These calculated values have been blurred a little, so none is exact.

In this work, the conduction band offset of the second layer with respect to the first layer for In0.625Al0.375As/In0.375Al0.625As0.6875Sb0.3125 on InP(001) at the approximate HSE06 + SOC level is 0.50 eV.
The conduction band offset of the second layer with respect to the first layer for the β-Al1.25In0.25Ga0.5O3/β-(AlxGa1−x)2O3 (x = 0.125) interface on a (001) β-Al1.25In0.25Ga0.5O3 substrate, according to approximate dielectric-dependent hybrid + SOC, is -0.5 eV.
At the approximate HSE06 + SOC level, the conduction band offset of the second layer with respect to the first layer for the InxAl1−xAs (x = 0.4375)/InxGa1−xAs (x = 0.5625) interface on a (110) InP substrate is -0.7 eV.
Note that the approximate HSE06 + SOC conduction band offset of the second layer with respect to the first layer for the GaAs/GaAs1−xPx (x = 0.125) interface on a (001) AlP substrate is about 0.20 eV.
Property: conduction band offset of the second layer with respect to the first layer; system: Si0.375Ge0.625/Si on Si0.75Ge0.25(001); approximate HSE06 + SOC value: -0.7 eV.
In the case of β-Al0.25In0.5Ga1.25O3/β-Al0.25In0.25Ga1.5O3 on β-Al0.25In0.25Ga1.5O3(010), the conduction band offset of the second layer with respect to the first layer from approximate dielectric-dependent hybrid + SOC is 0.01 eV.
The approximate HSE06 + SOC functional places the conduction band offset of the second layer with respect to the first layer for the AlxGa1−xSb (x = 0.4375)/In0.25Al0.375Ga0.375As0.0625Sb0.9375 interface on a (001) InAs0.5625Sb0.4375 substrate at about -0.19 eV.
Method: approximate HSE06 + SOC; property: conduction band offset of the second layer with respect to the first layer; structure: In0.125Ga0.875As/GaAs on GaAs(001); value: about 0.43 eV.
What does approximate HSE06 + SOC give for the conduction band offset of the second layer with respect to the first layer of the In0.6875Al0.3125As0.3125P0.6875/In0.5Ga0.5As0.9375P0.0625 interface on a (110) InP substrate? -0.43 eV.
Evaluating the conduction band offset of the second layer with respect to the first layer for InP/In0.4375Al0.0625Ga0.5P0.625Sb0.375 on InP(001) with approximate HSE06 + SOC gives about 0.37 eV.
